Surrogate-model predictions

[ML-HSE06] zinc-blende GaAs, Ta substituting for Ga paired with an Y atom occupying a Ga site (remark: shallow levels aren't counted): transition level above valence band (+1/0) = 0.94 eV
[ML-r2SCAN] ZrO2, substitutional N on the O sublattice diffusing with a O vacancy carrying total charge +3, monoclinic: long-range migration barrier = 1.83 eV
[ML-HSE06] 3C-SiC, Ba on Si moving with a neighbouring V_Si in the -4 charge state: long-range migration barrier = 4.39 eV
[ML-HSE06] In0.5Ga0.5As, with In and Ga in alternate (001) planes (the real alloy is mostly random), Li_In-Sc_In complex (remark: shallow levels aren't counted): -1/-2 transition level relative to the CBM (downward) = 0.41 eV
[ML-HSE06] β-Ga2O3, interstitial iron beside arsenic replacing a gallium atom (remark: shallow levels aren't counted): ε(+4/+3) referenced to the valence band edge = 1.57 eV
[ML-estimated r2SCAN] Ge [Fd-3m], interstitial Pd carrying total charge +2, diamond-cubic: diffusion barrier = 0.46 eV
[estimated HSE06] bixbyite In2O3, Sr_In-O_i complex (remark: shallow levels aren't counted): +1/0 level, VBM-referenced = 1.19 eV
[surrogate HSE06] α-quartz SiO2 [P3221], one C atom in place of a host O atom next to an extra Cr atom between lattice sites: pair binding energy for a Fermi level at the conduction band's bottom = 0.79 eV
[estimated HSE06] β-Si3N4, B-on-Si substitution with Zr on the Si sublattice as its nearest neighbour: binding energy for B_Si(-1) + Zr_Si(0) → B_Si–Zr_Si(-1) = 0.35 eV
[estimated r2SCAN] AlAs [F-43m], Si interstitial with charge +2, zinc-blende: migration barrier = 1.05 eV
[estimated HSE06] cubic BAs, nearest-neighbour pair of the N interstitial and the Ni interstitial: energy released by the reaction N_i(+1) + Ni_i(0) → N_i–Ni_i(+1) = 0.58 eV
[ML-HSE06] CaF2, Zr interstitial carrying total charge +2, fluorite-type: long-range migration barrier = 2.34 eV
[ML-HSE06] HfZrO4 [Pc], I in place of one O atom beside C at an O site, an ordered alloy: binding energy (positive if they attract) (C_O(+2) + I_O(+1) → C_O–I_O(+3)) = 0.79 eV
[estimated DFT (r2SCAN)] Cu [Fm-3m, cubic], diffusion of Cu-site vanadium via Cu vacancies, fcc: migration barrier = 0.8 eV
[ML-estimated HSE06] monoclinic HfO2 [P21/c], Nb_Hf-Ti_Hf complex (remark: shallow levels aren't counted): -2/-3 level relative to the VBM = 5.49 eV
[ML-predicted HSE06] bulk 2H-WSe2, Ba_W-Sb_W complex (remark: shallow levels aren't counted): +1/0 level relative to the VBM = 0.05 eV
[ML-predicted HSE06] InGaZnO4 [P2/m], Fe on In's site next to Sn on Ga's site, an ordered alloy (remark: shallow levels aren't counted): thermodynamic charge transition level (+2/+1) from the valence band = 0.05 eV
[ML-predicted HSE06] alpha-Al2O3 [R-3c], one Nb atom in place of a host Al atom paired with one Cu atom in place of a host Al atom at nearest-neighbour distance (remark: shallow levels aren't counted): thermodynamic charge transition level (+1/0) from the valence band = 3.03 eV
[surrogate r2SCAN] tetragonal SrTiO3, N_int(+5): migration enthalpy = 1.64 eV
[ML-HSE06] HfSiO4 [I41/amd], Sb on Si's site next to interstitial Hf: binding energy (attraction positive) for Sb_Si(-1) + Hf_i(-1) → Sb_Si–Hf_i(-2) = 1.97 eV
[surrogate HSE06] wurtzite GaN, Ag on the Ga sublattice and the Hf-on-Ga substitution side by side: binding energy (positive if they attract) (Ag_Ga(-1) + Hf_Ga(+1) → Ag_Ga–Hf_Ga(0)) = 0.66 eV
[ML-r2SCAN] Si [Fd-3m], Pd migration by the interstitial mechanism, diamond-cubic, charge +1: migration enthalpy = 0.22 eV
[estimated HSE06] Y3Al5O12 [Ia-3d], interstitial Ta in charge state 0, garnet: rate-limiting migration barrier = 0.85 eV
[estimated HSE06] hexagonal BN, Mg atom occupying a B site next to substitutional Sb on the B sublattice: binding energy with pair and constituents neutral = 2.22 eV